1. C20H14O2 [P-1], S on O's site: ML-DD-RSH-CAM (remark: further charges may be stable) (1+/0) defect level below the bottom of the conduction band 3.71 eV
2. Sr2Pt2In3 [C2/m, monoclinic]: ML-r2SCAN second-order elastic constant C11 86 GPa
3. Cu2Zn3 [P-3m1, trigonal]: ML-r2SCAN constant-volume specific heat capacity at 298 K 0.366 J/(g K)
4. C12H8As8 [P-1]: ML-r²SCAN+rVV10 shifted to the HSE06 gap n at 589 nm 2.61
5. Fe6MgO8(SO4)2 [C2, monoclinic]: ML-r²SCAN shifted to the HSE06 gap photon energy hν at the 10 per micron onset of direct absorption 3.80 eV
6. Ca6AuY5 [Cmmm, orthorhombic]: ML-r²SCAN+rVV10 imaginary part of the interband dielectric function at 1.5 eV 18.1
7. YSi7Pt40 [Pbam, orthorhombic]: ML-r2SCAN inverse volume compressibility 242 GPa
8. HfSi3S8 [P21, monoclinic]: ML-r²SCAN+rVV10 and r²SCAN frequency of the strongest IR mode 507 cm^-1
9. GaCuNi6Ir2Au6 [P-6m2, hexagonal]: ML-r2SCAN second-order elastic constant C13 135 GPa
10. C32H34 [P-1, triclinic]: ML-r²SCAN+rVV10 shifted to the HSE06 gap photon energy hν at the 10 per micron onset of direct absorption 3.77 eV
11. MgSrRh4 [F-43m, cubic]: ML-r2SCAN (remark: probably metallic, and in good metals electrons carry most of the heat) minimal lattice thermal conductivity (k_min) 0.799 W/(m K)
12. Ho2HgO4 [Pnma]: ML-HSE06 sub-bandgap reflectance 0.113
13. Ge8Se7S [P-1], interstitial H, in the growth that favours it most: ML-r²SCAN+rVV10 with HSE06 band edges (remark: further charges may be stable) ΔEf(q = +1) with the Fermi energy at the VBM 0.95 eV
14. K4ZnP2 [R-3m, rhombohedral]: ML-r²SCAN+rVV10 F_vib(298 K) -44 meV/atom
15. SrYCu6Ag2Pd2 [C2/m]: ML-r2SCAN S-wave velocity VS 2.12 km/s
16. CaAs2(SO4)4 [C2/m, monoclinic]: ML-r2SCAN predicted V(∂Eg^dir/∂V) -0.21 eV